Q: What does ML-r²SCAN with hybrid band edges give for amorphous Al0.8Ca0.2O1.02N0.25 on monolayer WS2 (remark: a learned potential made the glass; this method failed a lab check)?
A: The conduction band lineup (Al0.8Ca0.2O1.02N0.25 measured from WS2) is 2.24 eV.

Task: estimate the ML-r²SCAN with hybrid band edges result for the amorphous Nd2Ti2O7/GaN insulator-semiconductor interface (remark: a learned potential made the glass; this method failed a lab check; 4f levels left out).
Answer: conduction band lineup (Nd2Ti2O7 measured from GaN) 1.24 eV

Task: estimate the ML-r²SCAN with hybrid band edges result for the amorphous Be0.8Ge0.2O1.2/GaN insulator-semiconductor interface (remark: a learned potential made the glass; this method failed a lab check).
Answer: conduction band lineup (Be0.8Ge0.2O1.2 measured from GaN) 2.24 eV

Q: What does ML-r²SCAN with hybrid band edges give for the amorphous Si0.8Ge0.2O1.45N0.36/Si3Ge insulator-semiconductor interface (remark: a learned potential made the glass; this method failed a lab check)?
A: The conduction band lineup (Si0.8Ge0.2O1.45N0.36 measured from Si3Ge) is 2.35 eV.

Task: estimate the ML-r²SCAN with hybrid band edges result for the amorphous Ba0.8Be0.2O/Si insulator-semiconductor interface (remark: a learned potential made the glass; this method failed a lab check).
Answer: conduction band lineup (Ba0.8Be0.2O1 measured from Si) 0.98 eV

Task: estimate the ML-r²SCAN with hybrid band edges result for the amorphous B0.8Ga0.2O1.5/4H-SiC insulator-semiconductor interface (remark: a learned potential made the glass; this method failed a lab check).
Answer: conduction band lineup (B0.8Ga0.2O1.5 measured from 4H-SiC) 2.15 eV

Q: What does ML-r²SCAN with hybrid band edges give for amorphous Ge0.5Nb0.5O1.37N0.59 on 4H-SiC (remark: a learned potential made the glass; this method failed a lab check)?
A: The conduction band lineup (Ge0.5Nb0.5O1.37N0.59 measured from 4H-SiC) is -0.25 eV.

Q: What does ML-r²SCAN with hybrid band edges give for the amorphous CdO/InGaAs2 insulator-semiconductor interface (remark: a learned potential made the glass; this method failed a lab check)?
A: The conduction band lineup (CdO measured from InGaAs2) is -0.42 eV.

Q: What does ML-r²SCAN with hybrid band edges give for amorphous Lu0.9Zr0.1O1.55 on monolayer WS2 (remark: a learned potential made the glass; this method failed a lab check)?
A: The conduction band lineup (Lu0.9Zr0.1O1.55 measured from WS2) is 2.81 eV.

Task: estimate the ML-r²SCAN with hybrid band edges result for the amorphous SrO0.73N0.18/4H-SiC insulator-semiconductor interface (remark: a learned potential made the glass; this method failed a lab check).
Answer: conduction band lineup (Sr1O0.73N0.18 measured from 4H-SiC) -1.03 eV

Q: What does ML-r²SCAN with hybrid band edges give for the amorphous La0.6Be0.4O0.79N0.34/GaN insulator-semiconductor interface (remark: a learned potential made the glass; this method failed a lab check)?
A: The conduction band lineup (La0.6Be0.4O0.79N0.34 measured from GaN) is 0.95 eV.